At ambient conditions the ML-estimated stiffness coefficient C33 of Li2Ga6Cl2O17 is 367 GPa.